Estimated by a model fitted to DFT

With surrogate r²SCAN+rVV10, we obtain for hexagonal MnAs (10-10) on an orthorhombic ZrSi (010) substrate a work of separation of 1.8 J/m².
Calculations on P4/mmm TiAlN2(110) [rock salt (100)] on R32 Ni3S2(01-12) with surrogate r²SCAN+rVV10 yield a work of separation of 2 J/m².
With surrogate r²SCAN+rVV10, we obtain for P63/mmc Na3Sb(10-10) on R3m Sb2TeSe2(0001) a work of separation of 0.3 J/m².
Calculations on cubic CaO (100) on a cubic CsF (100) substrate with surrogate r²SCAN+rVV10 yield a work of separation of 0.3 J/m².
Calculations on cubic Ta (110) on an orthorhombic Ni2Si (100) substrate with surrogate r²SCAN+rVV10 yield a work of separation of 4.5 J/m².
With surrogate r²SCAN+rVV10, we obtain for Fdd2 Sr3P4(010) on P4/nmm BaZrN2(001) a work of separation of 0.7 J/m².
With surrogate r²SCAN+rVV10, we obtain for cubic HfRu (100) on a rhombohedral Ti8C5 (01-15) substrate a work of separation of 4.9 J/m².
Calculations on monoclinic ScNbO4 (110) on a cubic BaTe (100) substrate with surrogate r²SCAN+rVV10 yield a work of separation of 0.6 J/m².
Calculations on La (001)/LiGaO2 (010) (β-NaFeO2 structure) with surrogate r²SCAN+rVV10 (remark: this method failed a lab check: a work of adhesion's change between two substrates) yield a work of separation of 2.2 J/m².
With surrogate r²SCAN+rVV10, we obtain for hexagonal Pd2Si (11-21) on a tetragonal Mo5Ge3 (101) substrate a work of separation of 3.4 J/m².
Calculations on I4/mcm CuAl2(101) on Pm-3m TbMg(100) with surrogate r²SCAN+rVV10 yield a work of separation of 2.7 J/m².
Calculations on Sr(111) on Sc2Si2O7(110) (thortveitite structure) with surrogate r²SCAN+rVV10 (remark: this method failed a lab check: a work of adhesion's change between two substrates) yield a work of separation of 0.8 J/m².
With surrogate r²SCAN+rVV10, we obtain for hexagonal TaGe2 (10-11) on a hexagonal Er (0001) substrate a work of separation of 3.2 J/m².
Calculations on hexagonal LaGa2 (0001) on a trigonal AgScSe2 (10-10) substrate with surrogate r²SCAN+rVV10 (remark: this method failed a lab check: work of separation) yield a work of separation of 2 J/m².
Calculations on hexagonal BaAgSb (11-20) on a cubic InSb (111)A substrate with surrogate r²SCAN+rVV10 yield a work of separation of 0.9 J/m².
With surrogate r²SCAN+rVV10, we obtain for hexagonal Mo2GaC (0001) on a tetragonal CuBSe2 (110) substrate (remark: this method failed a lab check: work of separation) a work of separation of 3 J/m².
Calculations on Im-3m W(100) on P4/mbm RbAlF4(111) with surrogate r²SCAN+rVV10 (remark: this method failed a lab check: work of separation) yield a work of separation of 0.9 J/m².
Calculations on cubic Co (110) on an orthorhombic Fe3Al2Si4 (010) substrate with surrogate r²SCAN+rVV10 yield a work of separation of 4.4 J/m².
Calculations on hexagonal MoC (10-10) on a tetragonal Rb2HgO2 (001) substrate with surrogate r²SCAN+rVV10 (remark: this method failed a lab check: work of separation) yield a work of separation of 0.4 J/m².
Calculations on tetragonal CuAu (101) on a rhombohedral NaHoS2 (10-14) substrate with surrogate r²SCAN+rVV10 (remark: this method failed a lab check: work of separation) yield a work of separation of 1 J/m².
With surrogate r²SCAN+rVV10, we obtain for orthorhombic W2C (101) on a tetragonal PdHg (110) substrate a work of separation of 2.9 J/m².
Calculations on I4/mmm NbGa3(101) on Cmcm CaTi2O4(001) with surrogate r²SCAN+rVV10 yield a work of separation of 1.5 J/m².
With surrogate r²SCAN+rVV10, we obtain for cubic Ir (110) on an orthorhombic Ir3Si4 (100) substrate a work of separation of 5.3 J/m².
Calculations on Fd-3m LiGa(111) on R-3m B(10-11) with surrogate r²SCAN+rVV10 (remark: this method failed a lab check: work of separation) yield a work of separation of 2.4 J/m².